ML-DD-RSH-CAM gives a Nb-on-W substitution in La2WO6 (P2_12_12_1, no. 19) (remark: further charges may be stable) a (0/-) CTL above the VBM of 1.97 eV.

ML-HSE06 hybrid DFT predicts that interstitial H in ZnO2 (Pa-3) (remark: further charges may be stable) has a (0/-) CTL above the VBM of 0.85 eV.